Machine-learning estimates, not calculations

Im-3m Ir3Ge7(110) on P63/mmc Hf3Al3C5(0001); ML-estimated r²SCAN+rVV10; work of separation 2.88 J/m²
chalcopyrite-type CuPN<sub>2</sub>(101) on tetragonal GeO<sub>2</sub>(100); ML-estimated r²SCAN+rVV10; work of separation 1.19 J/m²
cubic ErSb(100) on hexagonal Cr<sub>2</sub>AlC(10-10); ML-estimated r²SCAN+rVV10; work of separation 1.34 J/m²
monoclinic Ba<sub>2</sub>ZnO<sub>3</sub>(001) on chalcopyrite AgAlTe<sub>2</sub>(101); ML-estimated r²SCAN+rVV10; work of separation 1.17 J/m²
body-centered tetragonal Pa(101) on orthorhombic Fe<sub>3</sub>Al<sub>2</sub>Si<sub>4</sub>(001); ML-estimated r²SCAN+rVV10; work of separation 4.37 J/m²
tetragonal BaTiO<sub>3</sub>(210) on orthorhombic BaZnF<sub>4</sub>(010); ML-estimated r²SCAN+rVV10; work of separation 0.8 J/m²
cuprite Cu<sub>2</sub>O(111) on CrVO4-type InVO<sub>4</sub>(010); ML-estimated r²SCAN+rVV10; work of separation 1.16 J/m²
rhombohedral B<sub>6</sub>As(01-12) on cubic PbTiO<sub>3</sub>(110); ML-estimated r²SCAN+rVV10; work of separation 2.23 J/m²
trigonal Mg<sub>3</sub>Sb<sub>2</sub>(10-11) on trigonal CaMg<sub>2</sub>Sb<sub>2</sub>(10-11); ML-estimated r²SCAN+rVV10; work of separation 1.1 J/m²
cubic TiIr<sub>3</sub>(100) on face-centered cubic Pt(110); ML-estimated r²SCAN+rVV10; work of separation 5.92 J/m²
Pnma Sb2Se3(100) on P63/mmc LaSeF(10-12); ML-estimated r²SCAN+rVV10; work of separation 0.4 J/m²
tetragonal PtS(101) on monoclinic TaON(100); ML-estimated r²SCAN+rVV10; work of separation 0.8 J/m²
Pt(111) on ScPO4(100) (zircon structure); ML-estimated r²SCAN+rVV10 (remark: this method failed a lab check: a work of adhesion's change between two substrates); work of separation 0.71 J/m²
Bi(0001) deposited on O-terminated PdCoO<sub>2</sub>(0001); ML-estimated r²SCAN+rVV10 (remark: this method has passed no lab check, and failed one on pairs that react); work of separation 1.52 J/m²
cubic TiIr<sub>3</sub>(111) on ε-Ni<sub>3</sub>N(0001); ML-estimated r²SCAN+rVV10; work of separation 5.35 J/m²
cubic Ba<sub>3</sub>SnO(110) on hexagonal Zr(0001); ML-estimated r²SCAN+rVV10; work of separation 1.28 J/m²